formula  space group  method  result
Ag8AlLa7O16  Cm  ML-B3LYP  electronic dielectric constant 4.19
CaSbTi(PO4)3  Cc  ML-hybrid DFT (HSE06)  electronic dielectric constant 3.15
Li7O30TaTi12  R3  ML-r²SCANh  electronic dielectric constant 4.87
BaMgO6Ru  P312  ML-hybrid DFT (HSE06)  electronic dielectric constant 5.56
palladium disulfide  P63mc  ML-hybrid DFT (HSE06)  electronic dielectric constant 15.7
C16H10N4O2  P-1  ML-hybrid DFT (HSE06)  electronic dielectric constant 3.21
Cu2S7SeSm4  C2  ML-r²SCAN and HSE06  electronic dielectric constant 7.41
BrErO  P4/nmm  ML-DFT (r2SCAN)  electronic dielectric constant 4.04
RbGaCl4  Pmma  ML-hybrid DFT (HSE06)  electronic dielectric constant 2.47
Tl2GeO5  C2/c  ML-DFT (r2SCAN)  r2SCAN electronic dielectric constant 5.58
InNaS2  Pna21  ML-DFT (r2SCAN)  electronic dielectric constant 4.13
Ba2Na2TeSF2  P4mm  ML-DFT (r2SCAN)  electronic dielectric constant 3.83
Al2Cu2S3Te  C2  ML-DFT (r2SCAN)  r2SCAN electronic dielectric constant 6.75
AlN3SiZn  Cc  ML-DFT (r2SCAN)  r2SCAN electronic dielectric constant 4.58
cobalt orthosilicate  Cm  ML-hybrid DFT (HSE06)  electronic dielectric constant 3.58
Ba2InO6Pu  R3  ML-DFT (r2SCAN)  r2SCAN electronic dielectric constant 4.84
Ba2La2Mg2TiWO12  P-3m1  ML-hybrid DFT (HSE06)  electronic dielectric constant 4.30
Cl4Sr  I-42d  ML-DFT (r2SCAN)  electronic dielectric constant 3.62
CaGeMgNa2O10V2  P-1  ML-DFT (r2SCAN)  electronic dielectric constant 3.25
C18H17NO  Pc  ML-HSE06, on the structure from r²SCAN+U  electronic dielectric constant 2.89
InClF2  P42/mnm  ML-hybrid DFT (HSE06)  electronic dielectric constant 2.59
Ca2Cu2LaO7Tl  P-4  ML-hybrid DFT (HSE06)  electronic dielectric constant 4.84
LiGa3Te8Cl12  P-1  ML-DFT (r2SCAN)  r2SCAN electronic dielectric constant 4.66
INa2O6Pr  P21/c  ML-hybrid DFT (HSE06)  electronic dielectric constant 3.27
MnPt4O9  C2/c  ML-hybrid DFT (HSE06)  electronic dielectric constant 7.32
AgCaCl4Cs  P21/m  ML-DFT (r2SCAN)  r2SCAN electronic dielectric constant 2.85
AgKSe  P4/nmm  ML-DFT (r2SCAN)  electronic dielectric constant 5.63
Sr2LaTaO6  R-3  ML-hybrid DFT (HSE06)  electronic dielectric constant 3.83
La2O5Sn  Cmcm  ML-PBE0  electronic dielectric constant 3.47
ZnPa2O6  R3  ML-HSEsol  electronic dielectric constant 4.38
Al2Te3  Cc  ML-DFT (r2SCAN)  r2SCAN electronic dielectric constant 7.13
BaO12Sc2Se4  P-1  ML-HSE06, on the structure from r²SCANh  high-frequency dielectric constant (HSE06) 3.20